Estimates for ideal, clean interfaces

crystal	functional	remark	result
LaH2(111) deposited on MgCl2(0001)	ML-predicted r²SCAN+rVV10	this method failed a lab check: work of separation	work per unit area to separate the interface into two free surfaces 0.25 J m⁻²
GaAs(110) deposited on Ba3MgNb2O9(11-20)	ML-predicted r²SCAN+rVV10	-	work per unit area to separate the interface into two free surfaces 1.03 J m⁻²
tetragonal HfO2(101) deposited on KAuO2(011)	ML-predicted r²SCAN+rVV10	-	work per unit area to separate the interface into two free surfaces 1.08 J m⁻²
Ca3VN3(010) deposited on B(10-11)	ML-predicted r²SCAN+rVV10	-	work per unit area to separate the interface into two free surfaces 2.25 J m⁻²
Tm2O2S(0001) deposited on YVO4(100)	ML-predicted r²SCAN+rVV10	-	work per unit area to separate the interface into two free surfaces 0.94 J m⁻²
In(101) deposited on IrGe(001)	ML-predicted r²SCAN+rVV10	-	work per unit area to separate the interface into two free surfaces 1.89 J m⁻²
I4/mmm ZrH2(101) on P63/mmc Ti(10-10)	ML-predicted r²SCAN+rVV10	-	work per unit area to separate the interface into two free surfaces 3.19 J m⁻²
NdMg2(100) deposited on ZrGe2(010)	ML-predicted r²SCAN+rVV10	-	work per unit area to separate the interface into two free surfaces 2.65 J m⁻²
TaN(10-10) (P-62m) deposited on Sn(100)	ML-predicted r²SCAN+rVV10	-	work per unit area to separate the interface into two free surfaces 2.47 J m⁻²
Pt3Ge(101) deposited on SnSe(100) (Pnma)	ML-predicted r²SCAN+rVV10	this method failed a lab check: work of separation	work per unit area to separate the interface into two free surfaces 1.23 J m⁻²
NiMnSb(111) deposited on rhombohedral Al2O3(0001)	ML-predicted r²SCAN+rVV10	this method failed a lab check: work of separation	work per unit area to separate the interface into two free surfaces 1.94 J m⁻²
Ba2BiSbO6(10-11) deposited on CsAu(110)	ML-predicted r²SCAN+rVV10	-	work per unit area to separate the interface into two free surfaces 0.68 J m⁻²
NdGa2(10-11) deposited on Cu(111)	ML-predicted r²SCAN+rVV10	-	work per unit area to separate the interface into two free surfaces 2.53 J m⁻²
SnF3(111) deposited on Tl2O(0001)	ML-predicted r²SCAN+rVV10	-	work per unit area to separate the interface into two free surfaces 0.26 J m⁻²
IrO2(110) deposited on Tl2O(0001)	ML-predicted r²SCAN+rVV10	this method failed a lab check: work of separation	work per unit area to separate the interface into two free surfaces 1.04 J m⁻²
Tl(0001)/GeO2(100) (rutile type) stack	ML-predicted r²SCAN+rVV10	this method failed a lab check: a work of adhesion's change between two substrates	reversible work per unit area to separate the interface into two free surfaces 0.58 J m⁻²
Cs2TeCl6(110) deposited on LaSb5O12(10-14)	ML-predicted r²SCAN+rVV10	-	work per unit area to separate the interface into two free surfaces 0.34 J m⁻²
HfC(100) deposited on Pt3Si(10-1)	ML-predicted r²SCAN+rVV10	-	work per unit area to separate the interface into two free surfaces 2.84 J m⁻²
Cu3VS4(100) deposited on Ca2Al2O5(110)	ML-predicted r²SCAN+rVV10	-	work per unit area to separate the interface into two free surfaces 1.09 J m⁻²
Cmcm YSi(001) on Im-3m Nb(110)	ML-predicted r²SCAN+rVV10	-	work per unit area to separate the interface into two free surfaces 2.81 J m⁻²
Fd-3m Ge(111) on Fm-3m ZrO2(110)	ML-predicted r²SCAN+rVV10	-	work per unit area to separate the interface into two free surfaces 1.18 J m⁻²
Tl(0001) deposited on Cu2CdSiTe4(001)	ML-predicted r²SCAN+rVV10	this method failed a lab check: work of separation	work per unit area to separate the interface into two free surfaces 0.57 J m⁻²
Lu2WO6(001) deposited on ferroelectric orthorhombic ZrO2(100)	ML-predicted r²SCAN+rVV10	-	work per unit area to separate the interface into two free surfaces 2.54 J m⁻²
PrMg(100) deposited on NiAl(110)	ML-predicted r²SCAN+rVV10	-	work per unit area to separate the interface into two free surfaces 2.38 J m⁻²